These calculated values have been blurred a little, so none is exact

compound  symmetry  system  functional  remark  result
β-Ga2O3  C2/m  C on O's site next to Hf on Ga's site  approximate HSE06 hybrid DFT  -  association energy (positive if bound) for n-type limit, E_F = E_c 0.81 eV
corundum alumina  No. 167  diffusion of interstitial La, 3+ charge state  approximate r2SCAN meta-GGA  r2SCAN's barrier changed by -0.49 eV from the smaller supercell to the larger, so it may not be converged in the cell's size; In r2SCAN a form with the displaced host atom further from the guest, or the host further rearranged, lies up to 0.6 eV below the lowest compact form  E_mig for 3D diffusion 4.62 eV
2H-molybdenum disulfide  -  nearest-neighbor Re_Mo–Se_S pair  approximate HSE06 hybrid DFT  the donor level of Re_Mo is probably too deep  association energy (positive if bound) for Re_Mo^0 + Se_S^0 + e⁻ → (Re_Mo–Se_S)^- -0.09 eV
ordered Hf0.5Zr0.5O2  No. 7  nearest-neighbor Al_Zr–Sr_Hf pair, alloy with ordered site occupancy  approximate HSE06 hybrid DFT  the host may rearrange around Al_Zr–Sr_Hf(0); the host may rearrange around Al_Zr–Sr_Hf(-1)  acceptor level (-/0) above E_v 1.27 eV
zinc-blende aluminum arsenide  No. 216  nearest-neighbor C_As–Te_As pair  approximate HSE06 hybrid DFT  -  association energy (positive if bound) for neutral defects 2.5 eV
3C-SiC  F-43m  O on C's site next to a vacancy of C  approximate HSE06 hybrid DFT  -  association energy (positive if bound) for O_C^0 + V_C^0 → (O_C–V_C)^0 2.33 eV
zircon (ZrSiO4)  -  Y_Zr  approximate HSE06 hybrid DFT  -  donor level (0/+) above E_v 0.21 eV
InGaAs2  P-4m2  P migration by the vacancy mechanism, ordered zinc-blende, on As's site, paired with a vacancy of As, charge +1  approximate r2SCAN meta-GGA  -  energy barrier for migration within the (0 0 1) plane 2.17 eV
bixbyite indium oxide  No. 206  Zr–vacancy pair moving on the In sublattice, 2- charge state  approximate HSE06 hybrid DFT  -  E_mig for 3D diffusion 3.15 eV
quartz (silica)  No. 154  nearest-neighbor P_Si–S_O pair  approximate HSE06 hybrid DFT  -  association energy (positive if bound) for P_Si^+ + S_O^+ → (P_Si–S_O)^2+ -1.44 eV
zinc-blende boron arsenide  No. 216  diffusion of interstitial W, neutral charge state  approximate HSE06 hybrid DFT  In r2SCAN the search met a form with two or more host atoms on other elements' sites, 2.8 eV under the path's top  E_mig for 3D diffusion 3.26 eV
diamond cubic Si  Fd-3m  Sn on Si's site next to interstitial N  approximate HSE06 hybrid DFT  -  acceptor level (-/0) above E_v 1.16 eV